Rb2KGaP2 in Ibam was studied in ML-HSE, where its predicted bandgap equals 1.8 eV.

Within ML-DD-r2SCANH with spin-orbit coupling, C17H16O2S in P-1 is found to have a predicted bandgap of 5.1 eV.

Fr6CdTeS9 in P-1 was studied in ML-HSE, where its predicted bandgap equals 2.6 eV.

Within ML-G0W0 with spin-orbit coupling, ordered MgTe0.25Se0.75 in P4/nmm is found to have a predicted bandgap of 2.4 eV.

Within ML-HSE, Mg3Co3Ni9Ag in P4/mmm is found to have a predicted bandgap of 0.0 eV.

Within ML-HSE06+D3, Bi14Se13S8 in R3 is found to have a predicted bandgap of 1.1 eV.

Within ML-DD-r2SCANH with spin-orbit coupling, Sr3Ti3O6(BO3)2 in P-62m is found to have a predicted bandgap of 4.7 eV.

Within ML-HSE, AgNb4P2S20 in C2/c is found to have a predicted bandgap of 0.8 eV.

SrPtI6 in R-3 was studied in ML-GW (G0W0@HSE06), where its predicted bandgap equals 2.4 eV.

Within ML-HSE, (Si10H10N2)(Si4O4) in P-1 is found to have a predicted bandgap of 2.6 eV.

AcLaPd2S5 in P21/m was studied in ML-HSE, where its predicted bandgap equals 1.2 eV.

Within ML-HSE, MnTeTiO6 in P-31c is found to have a predicted bandgap of 3.2 eV.

GaTa3O9 in Pmc21 was studied in ML-DD-r2SCANH with spin-orbit coupling, where its predicted bandgap equals 5.1 eV.

Within ML-HSE, Ti4Sb5Te3As2 in Fm-3m is found to have a predicted bandgap of 0.0 eV.

RuMn in P213 was studied in ML-HSE, where its predicted bandgap equals 0.0 eV.

LiTiPtAl in F-43m was studied in ML-HSE, where its predicted bandgap equals 1.5 eV.

LiPaO3 in Pnma was studied in ML-HSE, where its predicted bandgap equals 4.8 eV.

Li3CuBeS3 in P2 was studied in ML-HSE06+D3, where its predicted bandgap equals 3.5 eV.

Within ML-HSE, Ag2ScInO4 in P-3m1 is found to have a predicted bandgap of 2.2 eV.

RbAg3Te2 in C2/m was studied in ML-HSE, where its predicted bandgap equals 1.0 eV.

Na2ZrSb16Se20 in P-6m2 was studied in ML-HSE, where its predicted bandgap equals 0.2 eV.

LiTiAsSe2N2O12 in Pnma was studied in ML-HSE, where its predicted bandgap equals 4.0 eV.

Within ML-HSE, In3Ga7Ni14O29 in C2/m is found to have a predicted bandgap of 3.2 eV.

Within ML-HSE, CsCaYSe3 in P21/m is found to have a predicted bandgap of 2.7 eV.

GeVN3 in P21 was studied in ML-HSE, where its predicted bandgap equals 2.3 eV.

Within ML-HSE, NaPb2HoO6 in Pmc21 (remark: 4f levels left out) is found to have a predicted bandgap of 1.9 eV.

Sc4MnHgRu2S12 in P-1 was studied in ML-HSE, where its predicted bandgap equals 0.6 eV.

Within ML-HSE, K2SrLi2Pu3O14 in P2/m is found to have a predicted bandgap of 2.3 eV.

Within ML-HSE, Zr2Ti2In3BiPt2Au2 in P-1 is found to have a predicted bandgap of 0.5 eV.

Li3RuO4 in Pmn21 was studied in ML-HSE, where its predicted bandgap equals 2.6 eV.

Ba4LaSn3O12 in P63/mmc was studied in ML-HSE, where its predicted bandgap equals 0.0 eV.

Within ML-GW (G0W0@r2SCAN), SrYCuSe3 in Pnma is found to have a predicted bandgap of 2.0 eV.